Estimated by a model fitted to DFT

Pm-3m CsPbBr3(100) on F-43m GaSb(100) by estimated r2SCAN+rVV10 => W_sep 0.6 J m-2
monoclinic Al₂O₃(100) with a tetragonal RbAgO(110) overlayer by estimated r2SCAN+rVV10 => W_sep 0.4 J m-2
AlB2-type ThNi₂(0001) with a δ-Ni₂Si(101) overlayer by estimated r2SCAN+rVV10 => W_sep 4.3 J m-2
Na(110) on AlF3(10−10) (rhombohedral trifluoride structure) by estimated r2SCAN+rVV10 (remark: this method failed a lab check: a work of adhesion's change between two substrates) => W_sep 0.8 J m-2
η′-Cu₆Sn₅(100) with a trigonal TiTe₂(0001) overlayer by estimated r2SCAN+rVV10 => W_sep 0.6 J m-2
tetragonal FePd(001) with a tetragonal FePt(100) overlayer by estimated r2SCAN+rVV10 => W_sep 5.5 J m-2
monoclinic Hf₂Te(100) with a fcc Cu(110) overlayer by estimated r2SCAN+rVV10 => W_sep 2.2 J m-2
Fd-3m TiW(100) [bcc (100)] on R-3m Y2C(10-14) by estimated r2SCAN+rVV10 => W_sep 2.5 J m-2
Fm-3m SnF3(100) on R-3m KNdS2(10-14) by estimated r2SCAN+rVV10 => W_sep 0.6 J m-2
cubic TlBr(110) with a trirutile Bi₂MgO₆(110) overlayer by estimated r2SCAN+rVV10 => W_sep 0.8 J m-2
cubic HfB₁₂(111) with a cubic LuMg(111) overlayer by estimated r2SCAN+rVV10 => W_sep 4.7 J m-2
cubic LaRu₂(110) with a hexagonal HfB₂(101̄1) overlayer by estimated r2SCAN+rVV10 => W_sep 4.3 J m-2
orthorhombic Si₂N₂O(100) with a tetragonal TiGa₃(112) overlayer by estimated r2SCAN+rVV10 (remark: this method failed a lab check: work of separation) => W_sep 2.7 J m-2
fcc Au(100) with a cubic ScSe(100) overlayer by estimated r2SCAN+rVV10 => W_sep 1.8 J m-2
hexagonal Al₅C₃N(0001) with a monoclinic BiO₂(100) overlayer by estimated r2SCAN+rVV10 => W_sep 0.9 J m-2
NaTl-type LiGa(100) with a tetragonal NbAs(001) overlayer by estimated r2SCAN+rVV10 => W_sep 2.8 J m-2